The following values are all machine-learning estimates of the named functional's results, rather than calculations or measurements. Some random noise has been added.

Turning to the Bi(0001)/NiSi(210) (MnP structure) junction incorporating 0.38 ML of O (remark: not checked against measurements), the estimated r2SCAN relaxed film-substrate work of separation amounts to about 0.90 J/m^2.
The estimated r²SCAN+rVV10 functional places the separation energy per unit area (after relaxation, impurity kept on the side that minimizes the energy) for Ag(111) on ZrO2(-111) (baddeleyite structure) with 4.5e14 Cl atoms per square centimetre trapped beneath the film (remark: this method failed a lab check: a work of adhesion's change between two substrates) at about 0.38 J/m^2.
We report the estimated r2SCAN interfacial work of separation (both surfaces relaxed, impurity retained by the one that binds it more strongly) for Ru(0001)/LiF(001) (rock salt structure) with 0.57 ML of B between film and substrate (remark: not checked against measurements) as about 0.4 J/m^2.
With estimated r2SCAN, the interfacial work of separation for the NiAl(110)/Mo2C(111) (ζ-Fe2N structure) interface with C at 6.1 atoms per nm² (remark: not checked against measurements) is about 2.15 J/m^2.
For an overlayer of Cr(110) on Pd2Si(11-21) (Fe2P structure) with H at an areal density of 8.5 nm^-2 at the buried interface (remark: this method has passed no lab check, and failed one on pairs that react), we find the estimated r²SCAN+rVV10 work of adhesion (energy per area to part the interface into relaxed surfaces, leaving the impurity where the energy is lower) to be 2.4 J/m^2.
The value we adopt for the estimated r2SCAN film-substrate work of separation (including relaxation, with the impurity remaining on the surface where it is more stable) of a film of W(110) on Co-terminated CoSi(111) (FeSi structure) with Cl at 1 monolayer coverage at the interface (remark: not checked against measurements) is 0.9 J/m^2.
Within estimated r²SCAN+rVV10, the relaxed work of separation (impurity left on the energetically preferred surface) for Sr(111) on Al-terminated Ti2AlC(0001) (211 MAX structure) with 4.8 atoms/nm² of C trapped beneath the film (remark: this method has passed no lab check, and failed one on pairs that react) comes to 1.78 J/m^2.
For the AgMg(110)/MoB2(10-14) (rhombohedral MoB2 structure) boundary decorated with C at 6.4 atoms per nm² (remark: not checked against measurements), the work of separation (relaxed, with the impurity staying on whichever surface gives the lower energy) at the estimated r2SCAN level of theory is 2.53 J/m^2.
When RuAl(110) bonded to Si3N4(10-10) (β-silicon nitride structure) with N at an areal density of 9.1 nm^-2 in between (remark: not checked against measurements) is treated with estimated r2SCAN, the separation energy per unit area (after relaxation, impurity kept on the side that minimizes the energy) is 2.0 J/m^2.
Estimated film-substrate work of separation (including relaxation, with the impurity remaining on the surface where it is more stable) for Ni(001) deposited over an amount of C equivalent to 0.77 ML on VC(001) (rock salt structure) (remark: not checked against measurements) (estimated r2SCAN): about 1.8 J/m^2.
The interfacial work of separation (both surfaces relaxed, impurity retained by the one that binds it more strongly) that estimated r²SCAN+rVV10 assigns to a layer of In(101) on a substrate of Al-terminated Ta2AlC(0001) (211 MAX structure) with Cl at a dose of 8.2e14 cm^-2 sandwiched between them (remark: this method has passed no lab check, and failed one on pairs that react) is about 0.5 J/m^2.
In the estimated r2SCAN description of the Au(111)/Ni2Si(210) (Co2Si structure) interface after the addition of a sheet density of 8.9e14 F atoms per cm² (remark: not checked against measurements), the relaxed work of separation is 0.26 J/m^2.
In estimated r²SCAN+rVV10, the interfacial work of separation (both surfaces relaxed, impurity retained by the one that binds it more strongly) associated with Sn(100) on Ni2B(101) (CuAl2 structure) with an amount of B equivalent to 3/4 ML where the two meet (remark: this method has passed no lab check, and failed one on pairs that react) is 1.6 J/m^2.
The estimated r²SCAN+rVV10 relaxed work of separation for a film of Pt(001) on Hf-terminated SrHfO3(010) (orthorhombic perovskite structure) with 10.5 Cl atoms per square nanometre at the interface (remark: this method failed a lab check: a work of adhesion's change between two substrates) is 0.8 J/m^2.
Estimated r2SCAN work of separation (relaxed separated slabs minus the joined interface, per unit area, with the impurity on its preferred side) for Pb(001) deposited over 4.5e14 atoms/cm² of F on Si-terminated Mo3Si(110) (A15 structure) (remark: not checked against measurements): 0.8 J/m^2.
The entry for CuAu(101) in contact with TaN(110) (rock salt structure) across an interface containing 2.4 atoms/nm² of H (remark: this method has passed no lab check, and failed one on pairs that react) records the estimated r²SCAN+rVV10 work of separation (relaxed, with the impurity staying on whichever surface gives the lower energy) as about 2.3 J/m^2.
